| formula | theory | remark | estimated energy gap including band tails [eV] |
|---|---|---|---|
| amorphous Si71Ta29 oxynitride with 8% N | ML-DFT (r2SCAN) | a learned potential made the glass | 3.1 |
| SiO2-Ta2O5-Al2O3 glass (molar ratio 93:3.7:3.2) | ML-DFT (r2SCAN) | a learned potential made the glass | 4.4 |
| MgO-Al2O3-SiO2 glass (molar ratio 64.6:22:13.4) | ML-hybrid DFT (HSE06) | a learned potential made the glass | 4.8 |
| amorphous Y56Si34Ho10 oxynitride with 33% N | ML-hybrid DFT (HSE06) | a learned potential made the glass | 4.0 |
| SrO-TiO2-SiO2 glass (molar ratio 61:32:7) | ML-DFT (r2SCAN) | a learned potential made the glass | 3.6 |
| Ti0.58Si0.34La0.08O1.04N0.61 glass | ML-hybrid DFT (HSE06) | a learned potential made the glass | 3.0 |
| Al2O3-SiO2-TiO2-Y2O3 glass (molar ratio 37.3:50.7:8.5:3.5) | ML-DFT (r2SCAN) | a learned potential made the glass | 3.3 |
| amorphous As72Ga28 oxynitride with 14% N | ML-hybrid DFT (HSE06) | a learned potential made the glass | 3.7 |